# Estimates from a network trained on simulations for real and hypothetical materials

| Compound | Functional | Remark | Conduction band lineup (second layer measured from the first layer) [eV] |
|---|---|---|---|
| KTaO3/SrZr0.75Ti0.25O3 interface on a (001) NaTa0.25Nb0.75O3 substrate | an ML model of a dielectric-dependent hybrid + spin-orbit coupling | this method failed a lab check | 0.99 |
| KTa0.5Nb0.5O3/BaTi0.25Ge0.75O3 interface on a (001) CaSnO3 substrate | an ML model of a dielectric-dependent hybrid + spin-orbit coupling | this method failed a lab check | 0.15 |
| NaTaO3/LaAl0.5Sc0.5O3 interface on a (001) SrTiO3 substrate | an ML model of a dielectric-dependent hybrid + spin-orbit coupling | this method failed a lab check | 2.23 |
| Ba0.5Ca0.5Hf0.25Sn0.75O3/SrZr0.5Sn0.5O3 interface on a (001) SrTiO3 substrate | an ML model of a dielectric-dependent hybrid + spin-orbit coupling | this method failed a lab check | 1.60 |
| β-Al1.5Ga0.5O3/β-Al0.25In0.25Ga1.5O3 interface on a (−201) β-Al0.5Ga1.5O3 substrate | an ML model of a dielectric-dependent hybrid + spin-orbit coupling | this method failed a lab check | -1.16 |
| β-Al0.25In0.25Ga1.5O3/β-AlIn0.25Ga0.75O3 on β-Al1.5Ga0.5O3(010) | an ML model of a dielectric-dependent hybrid + spin-orbit coupling | this method failed a lab check | 0.68 |
| Ca0.5Pb0.5SnO3/KTa0.5Nb0.5O3 on Ba0.5Pb0.5TiO3(001) | an ML model of a dielectric-dependent hybrid + spin-orbit coupling | this method failed a lab check | -0.91 |
| BaSn0.5Ti0.5O3/KTa0.75Sb0.25O3 on BiAl0.75Lu0.25O3(001) | an ML model of a dielectric-dependent hybrid + spin-orbit coupling | this method failed a lab check | -1.01 |
| LaGa0.75Sc0.25O3/Sr0.5Ca0.5Sn0.25Ti0.75O3 interface on a (001) La0.5Bi0.5Al0.25Sc0.75O3 substrate | an ML model of a dielectric-dependent hybrid + spin-orbit coupling | this method failed a lab check | -2.53 |
| NaNbO3/LaAl0.5Lu0.5O3 interface on a (001) BaTi0.25Ge0.75O3 substrate | an ML model of a dielectric-dependent hybrid + spin-orbit coupling | this method failed a lab check | 3.46 |
| La0.5Y0.5InO3/Sr0.5Pb0.5HfO3 interface on a (001) KTaO3 substrate | an ML model of a dielectric-dependent hybrid + spin-orbit coupling | this method failed a lab check | -0.51 |
| Ba0.5Sr0.5Sn0.25Ge0.75O3/SrSnO3 interface on a (001) KTaO3 substrate | an ML model of a dielectric-dependent hybrid + spin-orbit coupling | this method failed a lab check | 1.85 |
| AgTaO3/KTaO3 interface on a (001) SrZr0.25Sn0.75O3 substrate | an ML model of a dielectric-dependent hybrid + spin-orbit coupling | this method failed a lab check | -0.11 |
| SrZrO3/NaSbO3 interface on a (001) SrTiO3 substrate | an ML model of a dielectric-dependent hybrid + spin-orbit coupling | this method failed a lab check | -3.10 |
| SrZr0.75Sn0.25O3/Ba0.5Sr0.5HfO3 on KTaO3(001) | an ML model of a dielectric-dependent hybrid + spin-orbit coupling | this method failed a lab check | -0.27 |
| La0.5Bi0.5InO3/PbTiO3 interface on a (001) La0.5Y0.5Ga0.5Sc0.5O3 substrate | an ML model of a dielectric-dependent hybrid + spin-orbit coupling | this method failed a lab check | -1.27 |